Calculated results with some random noise added

{"formula": "ferroelectric orthorhombic hafnium oxide", "case": "Zr_Hf–Al_Hf pair", "xc": "approximate HSE06", "remark": "the host may rearrange around Al_Hf–Zr_Hf(+2); the host may rearrange around Al_Hf(+1)", "Eb ((Al_Hf–Zr_Hf)²⁺ formed from Al_Hf¹⁺ + Zr_Hf⁰ + h⁺, positive if bound) [eV]": 0.34}
{"formula": "wurtzite GaN", "sg": "P63mc", "case": "O on N's site next to Zn on Ga's site", "xc": "approximate HSE06", "Eb ((O_N–Zn_Ga)⁰ formed from O_N¹⁺ + Zn_Ga¹⁻, positive if bound) [eV]": 0.62}